I4/mmm Th2N2Te(101) on P-3m1 La2O3(0001) by ML-r²SCAN+rVV10 with HSE06 band edges => valence-band edge of Th$_{2}$N$_{2}$Te above that of La$_{2}$O$_{3}$ 2.73 eV
film of Pnma PbBr$_{2}$(100) on P6$_{3}$/mmc WSe$_{2}$(0001) by ML-r²SCAN+rVV10 with HSE06 band edges => valence-band edge of PbBr$_{2}$ above that of WSe$_{2}$ -2.45 eV
film of P6$_{3}$mc CdSe(10-10) on P-62m CaAgP(10-10) by ML-r²SCAN+rVV10 with HSE06 band edges => valence-band edge of CdSe above that of CaAgP -1.81 eV
film of R-3m TlErS$_{2}$(0001) on Pn-3m Cu$_{2}$O(111) by ML-r²SCAN+rVV10 with HSE06 band edges (remark: 4f levels left out) => valence-band edge of TlErS$_{2}$ above that of Cu$_{2}$O 0.50 eV
R-3m KLaO2(10-14) on I41/amd ZrSiO4(100), fit 2 by ML-r²SCAN+rVV10 with HSE06 band edges => valence-band edge of KLaO$_{2}$ above that of ZrSiO$_{4}$ 1.61 eV
film of Pmc2$_{1}$ AlInN$_{2}$(110) [wurtzite (10-10)] on Fm-3m BaF$_{2}$(111) by ML-r²SCAN+rVV10 with HSE06 band edges => valence-band edge of AlInN$_{2}$ above that of BaF$_{2}$ 4.31 eV
film of Fddd Ag$_{2}$SeO$_{4}$(111) on Fm-3m MgO(100) by ML-r²SCAN+rVV10 with HSE06 band edges => valence-band edge of Ag$_{2}$SeO$_{4}$ above that of MgO 0.00 eV
film of Pbam PbZrO$_{3}$(001) on R-3m CuAlO$_{2}$(01-12) by ML-r²SCAN+rVV10 with HSE06 band edges => valence-band edge of PbZrO$_{3}$ above that of CuAlO$_{2}$ -1.41 eV
film of Pnma CaZrO$_{3}$(010) on I4/mmm Ca$_{4}$P$_{2}$O(101), fit 2 by ML-r²SCAN+rVV10 with HSE06 band edges => valence-band edge of CaZrO$_{3}$ above that of Ca$_{4}$P$_{2}$O -3.34 eV
P42/mnm MgF2(110) on R-3 CaSnF6(01-12) by ML-r²SCAN+rVV10 with HSE06 band edges => valence-band edge of MgF$_{2}$ above that of CaSnF$_{6}$ 0.64 eV
film of Fm-3m RbH(100) on Pnma Ca$_{3}$AsN(001), fit 2 by ML-r²SCAN+rVV10 with HSE06 band edges => valence-band edge of RbH above that of Ca$_{3}$AsN -2.85 eV
film of P4$_{2}$/mnm MgF$_{2}$(110) on F-43m ZnSe(111)A by ML-r²SCAN+rVV10 with HSE06 band edges => valence-band edge of MgF$_{2}$ above that of ZnSe -5.92 eV